Task: estimate the ML model of the study of adsorption in HSE06 (starting from r²SCAN's structures) result for the (11-22) surface of HfNbPt6 in P-6m2.
Answer: energy of adsorption of H2O from the Heyd–Scuseria–Ernzerhof (HSE06) functional -1.0 eV

Task: estimate the ML-BEEF-vdW, on RPBE's structures result for a (0001)-oriented surface of CoBeSi in P-3m1, No. 164.
Answer: ΔE_ads of H* (DFT, BEEF-vdW) -0.1 eV

Task: estimate the ML model of the study of adsorption in HSE06 (starting from r²SCAN's structures) result for a (10-10)-oriented surface of Ni2InGaO5 in P63/mmc, No. 194.
Answer: adsorption energy E_ads of H at the HSE06 level -0.3 eV

Task: estimate the ML-RPBE result for the (101) surface of Ca2SnO6 in I-42m.
Answer: O adsorption energy (RPBE) 2.2 eV

Q: What does ML-DFT (r2SCAN) give for the (110) surface of Cu3InTe4 in P-43m?
A: The Ead of Cl using r²SCAN is -0.3 eV.

Task: estimate the ML-DFT (r2SCAN) result for the (100) surface of WZr3C4 in I4132.
Answer: r2SCAN-calculated adsorption energy E_ads for CO -1.4 eV

Q: What does ML-RPBE give for the (0001) surface of La3Al2Co2 in R-3m?
A: The C adsorption energy (RPBE) is 2.0 eV.

Task: estimate the ML model of the study of adsorption in HSE06 (starting from r²SCAN's structures) result for a (001)-oriented surface of U2InSb3 in P-4m2, No. 115.
Answer: adsorption energy E_ads of H at the HSE06 level 0.0 eV

Q: What does ML-RPBE give for the (001) surface of CoNi2B6 in C2?
A: The O adsorption energy (RPBE) is -0.2 eV.

Q: What does an ML model of the study of adsorption in HSE06+D4 (starting from r²SCAN's structures) give for a (010)-oriented surface of LiTaNb2 in Cmmm, No. 65?
A: The adsorption energy of hydrogen from HSE06 with the D4 dispersion correction is -0.8 eV.

Task: estimate the ML-RPBE result for a (110)-oriented surface of TiMn5Al4 in P4/mmm, No. 123.
Answer: HCOO adsorption energy (RPBE) -2.1 eV

Task: estimate the ML model of the study of adsorption in HSE06+D4 (starting from r²SCAN's structures) result for a (110)-oriented surface of Rb2FeTiO4 in I-4, No. 82.
Answer: adsorption energy of hydrogen from HSE06 with the D4 dispersion correction -0.2 eV

Task: estimate the ML model of the study of adsorption in HSE06+D4 (starting from r²SCAN's structures) result for the (201) surface of Zn5Cu3 in Cmmm.
Answer: adsorption energy of hydrogen from HSE06 with the D4 dispersion correction -0.1 eV

Task: estimate the ML model of the study of adsorption in HSE06 (starting from r²SCAN's structures) result for the (110) surface of Nb3Mn in Fm-3m.
Answer: adsorption energy E_ads of O at the HSE06 level -2.4 eV

Q: What does ML-BEEF-vdW, on RPBE's structures give for a (100)-oriented surface of Sc5TiN4 in C2/m, No. 12?
A: The ΔE_ads of O* (DFT, BEEF-vdW) is -3.6 eV.

Task: estimate the ML model of the study of adsorption in HSE06+D4 (starting from r²SCAN+rVV10's structures) result for a (112)-oriented surface of LaIr2Ge2 in I4/mmm, No. 139.
Answer: adsorption energy of sulfur from HSE06 with the D4 dispersion correction -1.8 eV

Q: What does ML-RPBE give for a (210)-oriented surface of KNaAu4 in F-43m, No. 216?
A: The H adsorption energy (RPBE) is -0.1 eV.

Task: estimate the ML-DFT (r2SCAN) result for a (11-20)-oriented surface of Nb2Mn3Ga in P-3m1, No. 164.
Answer: Ead of F using r²SCAN -2.0 eV

Task: estimate the ML model of the study of adsorption in HSE06 (starting from r²SCAN's structures) result for the (010) surface of Li3Ru2GaGe2 in Pmm2.
Answer: energy of adsorption of NH3 from the Heyd–Scuseria–Ernzerhof (HSE06) functional -0.7 eV

Q: What does an ML model of the study of adsorption in HSE06 (starting from r²SCAN's structures) give for the (010) surface of BiPaO4 in Pnna?
A: The energy of adsorption of CO from the Heyd–Scuseria–Ernzerhof (HSE06) functional is -0.1 eV.

Q: What does an ML model of the study of adsorption in HSE06+D4 (starting from r²SCAN's structures) give for a (10-14)-oriented surface of K4Ce3VO8 in R-3m, No. 166?
A: The adsorption energy of hydrogen from HSE06 with the D4 dispersion correction is -0.5 eV.

Task: estimate the ML-DFT (r2SCAN) result for a (110)-oriented surface of Mn9Sr7 in Pm-3m, No. 221.
Answer: r2SCAN-calculated adsorption energy E_ads for OH -2.4 eV

Task: estimate the ML model of the study of adsorption in HSE06 (starting from r²SCAN's structures) result for a (001)-oriented surface of ZrO2 in Pnma, No. 62.
Answer: energy of adsorption of CO from the Heyd–Scuseria–Ernzerhof (HSE06) functional -0.3 eV

Task: estimate the ML-DFT (r2SCAN) result for a (100)-oriented surface of Sc4CoSb in C2/c, No. 15.
Answer: Ead of H using r²SCAN -1.1 eV

Q: What does ML-RPBE give for a (001)-oriented surface of V3Ru in Cmcm, No. 63?
A: The H adsorption energy (RPBE) is -0.8 eV.

Q: What does an ML model of the study of adsorption in HSE06+D4 (starting from r²SCAN's structures) give for a (112)-oriented surface of alpha-ThSi2-type CaSi2?
A: The energy of adsorption of CO from the D4-corrected HSE06 hybrid functional is -0.8 eV.

Q: What does ML-RPBE give for a (231)-oriented surface of Hf5Pd25Te8 in I4/m, No. 87?
A: The H adsorption energy (RPBE) is -0.2 eV.

Task: estimate the ML-RPBE result for a (20-1)-oriented surface of In6Ga2Ge2Au in C2/m, No. 12.
Answer: COOH adsorption energy (RPBE) 0.0 eV

Task: estimate the ML-RPBE result for the (100) surface of BaNiTiS3 in Cmcm.
Answer: H adsorption energy (RPBE) 0.1 eV

Task: estimate the ML model of the study of adsorption in HSE06 (starting from r²SCAN's structures) result for a (110)-oriented surface of HfVO4 in P2/c, No. 13.
Answer: energy of adsorption of OH from the Heyd–Scuseria–Ernzerhof (HSE06) functional 0.2 eV

Q: What does ML-DFT (r2SCAN) give for a (116)-oriented surface of Co3Si in I4/mmm, No. 139?
A: The r2SCAN-calculated adsorption energy E_ads for NH3 is -0.9 eV.

Q: What does ML-RPBE give for the (102) surface of YAgAs2 in P4/nmm?
A: The OH adsorption energy (RPBE) is -1.1 eV.